Learned estimates of DFT results for materials that may not exist (not first-principles results).

crystal & space group & case & theory & remark & result \\
\hline
Y-doped Ag at 600 K & - & - & ML-r2SCAN & - & Gibbs free energy of grain boundary segregation -0.40 eV \\
LiUO2(AsO4) & P-1 & - & ML-DD-r2SCANH with spin-orbit coupling & - & estimated band-gap energy 6.21 eV \\
Y6HfAg3Au2 & P-42m, tetragonal & (100) surface plane & ML-RPBE & - & CO adsorption energy using the revised PBE functional of Hammer, Hansen and Nørskov -2.36 eV \\
Pm-3m NiAl(110) deposited on R-3m B6As(01-12) & - & - & ML-r2SCAN+rVV10 & this method failed a lab check & ideal work of separation 2.72 J/m² \\
V4Co & I4/m, tetragonal & (001) surface plane & ML-r2SCAN & - & work function Φ 3.87 eV \\
Li2PtAs & F-43m, cubic & (100) surface plane & ML-r2SCAN & - & work function Φ 3.63 eV \\
non-crystalline ZrO2-Al2O3-La2O3-Y2O3 (20 mol% Al2O3, 17 mol% La2O3 and 11.1 mol% Y2O3, balance ZrO2) & - & - & ML-r2SCAN+rVV10 & a learned potential made the glass & material density 5.14 g/cm³ \\
Pm-3m YPt3(111) deposited on P6_3/mmc Al5C3N(0001) & - & - & ML-r2SCAN+rVV10 & this method failed a lab check & ideal work of separation 1.75 J/m² \\
amorphous Sn27Ge10Se63 & - & - & ML-r2SCAN with HSE06's shift & a learned potential made the glass; this method failed a lab check & estimated optical gap E_opt from Tauc extrapolation 1.09 eV \\
Si(110)–Pt3Sn interface, with Sb segregation & - & - & ML-r2SCAN with HSE06 band edges & this method failed a lab check & n-type barrier height 0.51 eV \\
Sr2Si3 & Cmcm & (010) surface & ML-RPBE & - & DFT-RPBE adsorption energy E_ads of N -0.08 eV \\
non-crystalline Si0.53Ta0.39B0.08OxNy (N/(N+O) = 0.5) & - & - & ML-r2SCAN with HSE06's shift & a learned potential made the glass; this method failed a lab check & estimated optical gap E_opt from Tauc extrapolation 3.50 eV \\
Ag2CdZn3Ga2S8 & P1 & Si on Ga's site & ML-HSE06 & further charges may be stable & (+1/0) donor level above the valence band 2.66 eV \\
Al8Si8S7O & R-3m, rhombohedral & - & ML-r2SCAN & without LO-TO splitting & highest-frequency Γ mode without LO–TO splitting 606 cm-1 \\
Cu2Ta4O11 & P2_1, monoclinic & - & ML-r2SCAN+U & - & estimated band-gap energy 1.88 eV \\
Sr6Au2Ga & Fmmm, orthorhombic & (011) surface plane & an ML model of the study of adsorption in HSE06 (starting from r2SCAN's structures) & - & sulfur adsorption energy calculated with the HSE06 hybrid functional -2.91 eV \\
C2/c Cu6Sn5(001) deposited on Pnma Sb2S3(101) & - & - & ML-r2SCAN+rVV10 & this method failed a lab check & ideal work of separation 0.78 J/m² \\
Ca4Ti3SiO12 & P1 & - & ML-r2SCAN & - & estimated band-gap energy 2.85 eV \\
Sr9Ge3N2 & P-3m1 & - & ML-r2SCAN & - & shear modulus 24.1 GPa \\
crystalline Os3Tc/a-HfSiO4 & - & - & ML-r2SCAN & a learned potential made the glass; this method failed a lab check & eWF 4.80 eV \\
Nb4As3N & P6_3/mmc, hexagonal & - & ML-r2SCAN & - & Drude plasma energy ħΩ_p 2.52 eV \\
Rb2TiTe3O12 & R-3m, rhombohedral & - & ML-r2SCAN & - & formation energy from the elements -1.71 eV atom⁻¹ \\
UMn2B6 & Immm, orthorhombic & neutral Va_U, at the U-rich extreme & ML-r2SCAN & - & E_form 3.42 eV \\
BaSrRh2Se2 & P-3m1, trigonal & (10-12) surface plane & ML-r2SCAN & - & work function Φ 3.06 eV \\
WMo3S6O2 & P-6m2, hexagonal & - & ML-r2SCAN+rVV10 & - & hole effective mass 0.97 m_e \\
amorphous Ge56Sb15Si7Se22 & - & - & ML-r2SCAN+rVV10 & a learned potential made the glass & Young's modulus (Y) 51.1 GPa \\
Nb3Se4S2 & C2/m & - & ML-r2SCAN+rVV10 & - & B_0 41.9 GPa \\
Gd5ZrCu4Ir3 & R3m & (11-20) surface & ML-r2SCAN & - & surface energy γ 1.30 J/m² \\
RhSi on α-Ga2O3(0001) & - & - & ML-r2SCAN with HSE06 band edges & this method failed a lab check & n-type barrier height 0.80 eV \\
Ta3V3Co40Ge12 & P-3m1, trigonal & - & ML-r2SCAN & - & Drude plasma energy ħΩ_p 2.10 eV \\
In3Ag4Pd2Au18 & P-3m1, trigonal & - & ML-r2SCAN & - & Drude plasma energy ħΩ_p 6.29 eV \\
Ru3N & Pmma, orthorhombic & - & ML-LDA & - & formation energy from the elements -0.01 eV atom⁻¹ \\